Task: estimate the ML-r²SCAN and r²SCAN+rVV10 result for Ga6Rb2SiTe6S6 (space group P1, #1).
Answer: high-frequency dielectric constant 5.96

Q: What does ML-r2SCAN meta-GGA give for Al2Hg3S6 (space group C2, #5)?
A: The r2SCAN electronic dielectric constant is 6.19.